Neural-network predictions for known or invented materials

Task: estimate the ML model of a learned potential result for a-Ti0.56Sc0.44O1.273N0.338.
Answer: mass density 4.27 g/cc

Task: estimate the ML-DFT-r2SCAN result for crystalline AlV on amorphous Al2O3 with 7 O/nm² between them (remark: a learned potential made the glass).
Answer: unrelaxed work of separation 1.86 J m⁻²

Q: What does ML-DFT-r2SCAN give for Mg4Cu3Hg (space group P4/mmm, #123)?
A: The Drude plasma energy ħΩ_p is 7.75 eV.

Task: estimate the ML-DFT-r2SCAN result for Ba5Zn4Ga (space group P4/mmm, #123).
Answer: Drude plasma energy ħΩ_p 3.95 eV

Q: What does ML-r2SCAN+rVV10 give for a-(Sc2O3)0.458(BaO)0.473(Y2O3)0.069 (remark: a learned potential made the glass)?
A: The mass density is 4.56 g/cc.

Q: What does ML-r2SCAN and r2SCAN+rVV10 give for NaS2 (space group C2/m, #12)?
A: The clamped-ion dielectric permittivity ε(∞) is 4.18.

Q: What does ML-DFT-r2SCAN give for Mn2SbO2 (space group R-3, #148)?
A: The formation energy per atom is -1.32 eV/atom.

Task: estimate the ML-DFT-r2SCAN result for Sr2Ca3Ti5O15 (space group Aea2) (remark: without LO-TO splitting).
Answer: highest phonon wavenumber at q = 0 (without LO–TO splitting) 841 cm⁻¹

Task: estimate the ML-DFT-r2SCAN result for amorphous Y45As36Ta19 oxynitride with 10% N (remark: a learned potential made the glass).
Answer: energy of formation (E_form) -2.81 eV/atom

Q: What does ML-r2SCAN+rVV10 give for PbAs2Po4 (space group C2/m)?
A: The predicted band-gap energy is 0.00 eV.

Task: estimate the ML-DFT-r2SCAN result for SmInO3(110) surface (space group Pnma, #62) (from the bulk band edges) (remark: 4f levels left out).
Answer: ionization potential 6.04 eV

Q: What does ML-r2SCAN with hybrid band edges give for an amorphous Hf0.8Si0.2O1.2/4H-SiC gate stack (remark: a learned potential made the glass; this method failed a lab check)?
A: The conduction band discontinuity (Hf0.8Si0.2O1.2 minus 4H-SiC) is 0.89 eV.

Q: What does ML-DFT-r2SCAN give for a W3In gate electrode on amorphous hafnium oxide (remark: a learned potential made the glass)?
A: The unrelaxed work of separation is 0.95 J m⁻².

Task: estimate the ML-r2SCAN with HSE06 band edges result for V2Ga5 in contact with silicon(100), with Te segregation (remark: this method failed a lab check).
Answer: electron injection barrier 0.43 eV

Task: estimate the ML-DFT-r2SCAN result for amorphous Si74Pd15Al11 oxynitride with 45% N (remark: a learned potential made the glass).
Answer: static relative permittivity 7.7

Q: What does ML-r2SCANh give for a neutral S vacancy in Mg6Zn3CdHg2S12 (space group P-4m2, #115) (S-rich)?
A: The formation energy is 2.30 eV.

Task: estimate the ML-r2SCAN+rVV10 result for SrZrAs2 (space group C2/m, #12).
Answer: predicted band-gap energy 0.00 eV

Task: estimate the ML-r2SCAN with HSE06 band edges result for interstitial O in BaSb2In2O7 (space group R32) (in the growth that favours it most) (remark: further charges may be stable).
Answer: E_form (EF at midgap) 1.69 eV

Q: What does ML-GW (G₀W₀@r2SCAN) give for α-HfNBr?
A: The predicted band-gap energy is 3.88 eV.

Q: What does ML-DFT-HSE06 give for ZnCrO4 (space group Pna21, #33)?
A: The predicted band-gap energy is 3.73 eV.

Task: estimate the ML-DFT-HSE06 result for F replacing O in AuAsO4 (space group C2/c, #15) (remark: further charges may be stable).
Answer: charge-state transition level (+/0) referenced to the VBM 1.86 eV

Task: estimate the ML-DFT-HSE06 result for Am2SiS5 (space group Pbam, #55).
Answer: predicted band-gap energy 0.62 eV

Q: What does ML-DFT-HSE06 give for La2MgNiO6 (space group C2/m, #12)?
A: The predicted band-gap energy is 2.86 eV.

Q: What does ML-DFT-r2SCAN give for YHfIn6 (space group P-43m)?
A: The modulus of rigidity (G) is 25.8 GPa.